Surrogate-model predictions

formula  space group  system  method  result
ferroelectric orthorhombic HfO<sub>2</sub>  -  selenium replacing oxygen neighboring an oxygen vacancy  ML-HSE06  binding energy (positive if they attract) (Se_O(+6) + v_O(+2) → Se_O–v_O(+8)) -1.28 eV
alpha-Al2O3  R-3c  B on Al's site next to C on Al's site  ML-predicted HSE06  binding energy (positive if they attract) (Fermi level at the valence band's top) 0.17 eV